Estimated by a model fitted to DFT

[ML-r²SCAN+rVV10] P-62m Pd2Ge(11-21) on I-42d ZnSnSb2(110) (remark: this method failed a lab check: work of separation): W_sep = 1.42 J/m2
[ML-r²SCAN+rVV10] YGa₂(112̄0) deposited on TaO₂(110): W_sep = 2.15 J/m2